| formula | space group | system | functional | remark | result |
|---|---|---|---|---|---|
| BaTa2O4 | P63/mmc | - | ML-r²SCAN | - | E$_{form}$ -2.79 eV/atom |
| Zr5Te4 on InAlP2(110) | - | - | ML-r²SCAN with HSE06 band edges | this method failed a lab check | n-type Schottky barrier height 1.00 eV |
| Ba(BF4)2 | Pnn2 | (101) surface, from the bulk band edges | ML-r²SCAN | - | VBM depth below vacuum 10.03 eV |
| orthorhombic YBiB$_2$O$_6$ | No. 31 | - | ML-r²SCAN | - | α$_V$/3 at 300 K 6.5 ppm/°C |
| monoclinic SnCdCu$_2$SeS$_3$ | No. 8 | N in an interstitial position | an ML model of the study of a defect (r²SCAN, against HSE06's band edges) | further charges may be stable | defect formation energy at mid-gap under the most favorable growth conditions 3.80 eV |
| monoclinic V$_2$Te$_9$ | No. 15 | (110) facet, from the bulk band edges | ML-r²SCAN+rVV10 | - | VBM depth below vacuum 4.86 eV |
| amorphous Zr50Si29B21 oxide | - | - | ML-r²SCAN+rVV10 | a learned potential made the glass | formation energy per atom -3.21 eV/atom |
| orthorhombic Ga$_4$Rh$_4$Pr$_3$ | No. 71 | (107) facet | an ML model of the study of adsorption in HSE06+D4 (starting from r²SCAN's structures) | - | HSE06-D4 adsorption energy of CO -2.19 eV |
| film of LaPd$_5$ on 3C-SiC (110) | - | - | ML-r²SCAN with HSE06 band edges | this method failed a lab check | n-type Schottky barrier height 0.63 eV |
| tetragonal Sn$_6$GeO$_8$ | No. 83 | - | ML-r²SCAN+rVV10 | - | effective mass (holes) 1.29 mₑ |
| film of Er$_2$Pt on InGaP$_2$ (110) | - | - | ML-r²SCAN | - | specific interface energy γ$_i$ -1.08 J/m² |
| tetragonal Sn$_2$Zn$_2$Sr | No. 139 | (001) facet | ML-RPBE | - | hydrogen adsorption energy calculated with the RPBE functional 0.13 eV |
| amorphous Te$_{72}$Sb$_{11}$Al$_9$P$_8$ | - | - | ML-r²SCAN+rVV10 | a learned potential made the glass | modulus of elasticity 21.3 GPa |
| tetragonal Ag$_2$SiO$_3$ | No. 119 | - | ML-evGW0 | - | predicted band gap E$_g$ 2.51 eV |
| cubic GaV$_3$B | No. 221 | - | ML-r²SCAN | - | K$_0$ 168 GPa |
| film of Ta$_5$Si$_3$ on InAlP$_2$ (001) | - | - | ML-r²SCAN | - | specific interface energy γ$_i$ 1.02 J/m² |
| H solute in Ta at 550 K | - | - | ML-r²SCAN | - | Gibbs free energy of grain boundary segregation -0.62 eV |
| Mn | I-43m | dilute Si solute | ML-r²SCAN | - | solution enthalpy referenced to the pure solute element -0.95 eV |
| orthorhombic Zn$_3$Cs$_2$S$_4$ | No. 72 | (001) facet | ML-r²SCAN+rVV10 | - | VBM depth below vacuum 2.64 eV |
| bilayer Mn2NiTe4 | - | - | ML-r²SCAN+rVV10 | this method failed a lab check | interfacial work of separation 0.499 J/m² |
| AlV4S8 | F-43m | - | ML-r²SCAN | without LO-TO splitting | highest Γ-point phonon frequency 455 cm⁻¹ |
| orthorhombic SnCdCaO$_4$ | No. 74 | (011) facet | ML-r²SCAN | - | VBM depth below vacuum 4.57 eV |
| amorphous C$_{48}$H$_{29}$Bi$_{15}$N$_8$ (ρ = 2.056 g/cm³) | - | - | ML-r²SCAN+rVV10 | a learned potential made the glass | modulus of elasticity 92 GPa |
| amorphous Zn70Hf17W13 oxide | - | - | ML-r²SCAN+rVV10 | a learned potential made the glass | formation energy per atom -2.15 eV/atom |
| triclinic AlCo$_3$In$_8$As$_{12}$ | No. 1 | (33$\bar{1}$) facet | ML-r²SCAN | - | surface energy σ 0.69 J/m² |
| amorphous Te$_{64}$Ge$_{18}$Sb$_{18}$ | - | - | an ML model of a learned potential | - | dens. 5.72 g/cm³ |
| film of CoSi on ZnTe (001) | - | - | ML-r²SCAN with HSE06 band edges | this method failed a lab check | n-type Schottky barrier height 1.32 eV |
| triclinic CaTe$_2$O$_5$ | No. 2 | (001) facet, from the bulk band edges | ML-r²SCAN | - | VBM depth below vacuum 5.83 eV |
| In$_x$Ga$_{1-x}$As (x = 0.875)/In$_x$Al$_{1-x}$As (x = 0.25) on GaSb(001) | - | - | ML-HSE06 + spin-orbit coupling | this method failed a lab check | valence-band offset (first layer minus the second layer) 0.15 eV |
| rhombohedral Cs$_2$NaC$_2$O$_6$ | No. 166 | - | ML-r²SCAN | - | predicted band gap E$_g$ 0.00 eV |
| amorphous Co$_{65}$B$_{19}$Ga$_{16}$ | - | - | ML-r²SCAN | a learned potential made the glass | formation energy per atom -0.01 eV/atom |
| InCr on a-HfSiO$_4$ | - | - | ML-r²SCAN | a learned potential made the glass; this method failed a lab check | eWF 4.26 eV |